Machine-learning estimates, not calculations

- 4H SiC(0001)B on Fm-3m KCl(100): surrogate r2SCAN+rVV10 W<sub>sep</sub> 0.56 J/m^2
- Pa-3 CuS2(100) on Fm-3m CaS(100): surrogate r2SCAN+rVV10 (remark: this method failed a lab check: work of separation) W<sub>sep</sub> 0.6 J/m^2
- cubic LaMg<sub>2</sub>(110) on cubic GaN(110): surrogate r2SCAN+rVV10 (remark: this method failed a lab check: work of separation) W<sub>sep</sub> 2.43 J/m^2
- tetragonal CuMnAs(001) on hexagonal ThNi<sub>2</sub>(10-11): surrogate r2SCAN+rVV10 W<sub>sep</sub> 3.14 J/m^2
- tetragonal In(110) on tetragonal CaWO<sub>4</sub>(101): surrogate r2SCAN+rVV10 (remark: this method failed a lab check: work of separation) W<sub>sep</sub> 0.42 J/m^2
- cubic YPtSb(110) on cubic Be<sub>2</sub>C(111): surrogate r2SCAN+rVV10 W<sub>sep</sub> 0.97 J/m^2
- tetragonal NbIr(110) on tetragonal ZnAl<sub>2</sub>Te<sub>4</sub>(100): surrogate r2SCAN+rVV10 (remark: this method failed a lab check: work of separation) W<sub>sep</sub> 1.89 J/m^2
- cubic AuZn(110) on cubic PaIr<sub>3</sub>(100): surrogate r2SCAN+rVV10 W<sub>sep</sub> 3.59 J/m^2
- orthorhombic Ti<sub>3</sub>B<sub>4</sub>(001) on cubic LaPt<sub>2</sub>(110): surrogate r2SCAN+rVV10 W<sub>sep</sub> 3.32 J/m^2
- hexagonal AlTi<sub>4</sub>N<sub>3</sub>(0001) on hexagonal NdGa<sub>2</sub>(10-11): surrogate r2SCAN+rVV10 W<sub>sep</sub> 3.28 J/m^2
- F-43m CdTe(110) on R-3m Ba3V2O8(01-12): surrogate r2SCAN+rVV10 W<sub>sep</sub> 0.39 J/m^2
- tetragonal TaP(001) on orthorhombic K<sub>2</sub>S<sub>3</sub>(010): surrogate r2SCAN+rVV10 (remark: this method failed a lab check: work of separation) W<sub>sep</sub> 3.43 J/m^2